Machine-learning estimates (not simulated directly)

- Sn (tin) (Fd-3m), dilute Ni solute: ML-DFT (r2SCAN) solution energy E_sol (elemental solute reference) 1.28 eV